Surrogate-model predictions

{"formula": "TiSi2(010) (Cmcm)/ScAl3(100) interface", "xc": "estimated r²SCAN+rVV10", "work of separation [J/m²]": 2.86}
{"formula": "TlInTe2(110)/SrHBr(001) interface", "xc": "estimated r²SCAN+rVV10", "work of separation [J/m²]": 0.26}
{"formula": "TiSe(10-10)/HfRu(100) interface", "xc": "estimated r²SCAN+rVV10", "work of separation [J/m²]": 2.78}
{"formula": "CuAu(101)/Ga-terminated Ti2GaC(0001) interface", "xc": "estimated r²SCAN+rVV10", "remark": "this method has passed no lab check, and failed one on pairs that react", "work of separation [J/m²]": 2.65}
{"formula": "CuAu(101)/MoO2(010) interface", "xc": "estimated r²SCAN+rVV10", "remark": "this method has passed no lab check, and failed one on pairs that react", "work of separation [J/m²]": 0.85}
{"formula": "LaSe(100)/Na(100) interface", "xc": "estimated r²SCAN+rVV10", "work of separation [J/m²]": 0.48}
{"formula": "MnPd(001)/BaSnO3(110) interface", "xc": "estimated r²SCAN+rVV10", "remark": "this method failed a lab check: work of separation", "work of separation [J/m²]": 2.44}
{"formula": "TaC(100)/FePd(001) interface", "xc": "estimated r²SCAN+rVV10", "work of separation [J/m²]": 3.99}
{"formula": "HfB2(10-11)/BaTe3(100) interface", "xc": "estimated r²SCAN+rVV10", "remark": "this method failed a lab check: work of separation", "work of separation [J/m²]": 1.76}
{"formula": "SrAg5(0001)/GeSb2Te4(0001) interface", "xc": "estimated r²SCAN+rVV10", "remark": "this method failed a lab check: work of separation", "work of separation [J/m²]": 0.98}
{"formula": "ZrSi(010)/Re(0001) interface", "xc": "estimated r²SCAN+rVV10", "work of separation [J/m²]": 4.45}
{"formula": "I41/amd Mo2N(001) on F-43m InAs(110)", "xc": "estimated r²SCAN+rVV10", "remark": "this method failed a lab check: work of separation", "work of separation [J/m²]": 1.49}
{"formula": "Ga(001)/hexagonal CdSe(0001)B interface", "xc": "estimated r²SCAN+rVV10", "remark": "this method failed a lab check: work of separation", "work of separation [J/m²]": 0.88}
{"formula": "Ag(111)/TiAl-terminated Ti3AlN(001) interface", "xc": "estimated r²SCAN+rVV10", "remark": "this method has passed no lab check, and failed one on pairs that react", "work of separation [J/m²]": 2.36}
{"formula": "Pm-3m HfIr3(110) on I-42d CuGaS2(101)", "xc": "estimated r²SCAN+rVV10", "remark": "this method failed a lab check: work of separation", "work of separation [J/m²]": 2.45}
{"formula": "Pb2OClF(010)/RbGeI3(110) interface", "xc": "estimated r²SCAN+rVV10", "work of separation [J/m²]": 0.23}